Rough figures, taken from calculations and perturbed at random

compound; space group; system; theory; remark; result
4H-SiC; P6_3mc; Be_Si-Mg_Si; approximate HSE; -; acceptor ionization energy (0/-1) 0.75 eV
wurtzite AlN; -; Ge_Al-Hf_Al; approximate HSE; -; charge-state transition level (+2/0) referenced to the VBM 4.21 eV
c-BN; -; V_N; approximate HSE; "v_N(-3) can rearrange into a lower defect; v_N(-3) has rearranged away from the named sites; v_N can rearrange into a lower defect; at or just beyond a band edge in HSE06"; charge-state transition level (-1/-3) referenced to the VBM 5.72 eV
HfO2; Pca21; Ti on Hf's site next to interstitial O; approximate HSE; -; charge-state transition level (-2/-3) referenced to the VBM 4.82 eV
sapphire (Al2O3); -; Mg_Al-Cu_i; approximate HSE; "the host may rearrange around Mg_Al–Cu_i(-2); Mg_Al–Cu_i can rearrange into a lower defect"; charge-state transition level (0/-2) referenced to the VBM 7.68 eV
quartz (SiO2); P3_221; B_Si-Ge_Si; approximate HSE; -; acceptor ionization energy (0/-1) 1.56 eV
alpha-GaN; -; As_N-Zn_Ga; approximate HSE; As_N–Zn_Ga can rearrange into a lower defect; charge-state transition level (+1/0) referenced to the VBM 0.68 eV
HfSiO4; I41/amd; interstitial H next to interstitial H; approximate HSE; -; charge-state transition level (+2/0) referenced to the VBM 3.97 eV
β-Si3N4; -; Hf_Si-Mg_Si; approximate HSE; the host may rearrange around Hf_Si–Mg_Si(+1); charge-state transition level (+1/0) referenced to the VBM 0.59 eV
HfZrO4; Pc; Al_Zr-W_Hf, atomically ordered alloy; approximate HSE; -; charge-state transition level (+1/0) referenced to the VBM 3.61 eV
m-ZrO2; -; Mg_Zr-H_i; approximate HSE; the host may rearrange around Mg_Zr–H_i(+1); charge-state transition level (+1/-1) referenced to the VBM 1.34 eV
cubic In2O3; -; F_O-V_In; approximate HSE; "the host may rearrange around F_O–v_In(+2); the host may rearrange around F_O–v_In(+1)"; charge-state transition level (+2/+1) referenced to the VBM 0.34 eV
zinc-blende GaAs; F-43m; Cu_Ga-Mg_Ga; approximate HSE; -; charge-state transition level (-1/-2) referenced to the VBM 0.94 eV